## Cd₃Os/a-Al₂O₃ stack
ML-r2SCAN meta-GGA results
remark: a learned potential made the glass
unrelaxed work of separation: 0.60 J m⁻²

## largely disordered IrLu on amorphous Al2O3
ML-r2SCAN meta-GGA results
remark: a learned potential made the glass
unrelaxed work of separation: 4.15 J m⁻²